Surrogate-model predictions

Crystal & Method & Remark & Work of separation [J/m2] \\
\hline
Ni$_{3}$N (0001)/Bi$_{4}$Te$_{3}$ (10-14) & ML-predicted r2SCAN+rVV10 & this method failed a lab check: work of separation & 2.4 \\
Ag(111) on YSi(010) (CrB structure) & ML-predicted r2SCAN+rVV10 & this method has passed no lab check, and failed one on pairs that react & 1.8 \\